Estimates, from a fitted model

For each compound: ML-estimated band-gap energy [electronvolts]; ML-estimated formation enthalpy per atom [eV/at.]; ML-estimated incompressibility [GPa]
Cd0.02Pb0.98S (Fm-3m), 0.44 -0.51 53
Hf0.22Ti0.78PbO3, 3.8 -2.56 78
AgSbSeCl2, 2.0 -0.60 31
Cs5Sn5I9Br6, 1.5 -1.16 15
ZnHgO0.3C3.7Se4N4, 3.0 0.20 13
Cs4GaSbO6, 3.8 -1.91 44
Cs1.8Rb0.2P3 (Fmmm), 1.4 -0.57 15
SbInS3, 1.7 -0.50 35